ML estimates for materials that may not exist (not first-principles results):

We ran ML-r²SCAN on CsEuTaS₄ [P2₁/m] and found that its r2SCAN-calculated ε_inf is 4.76.
We ran ML-r²SCAN on Hf₁₅MoBi₈ [P3m1] and found that its modulus of rigidity (G) is 47.2 GPa.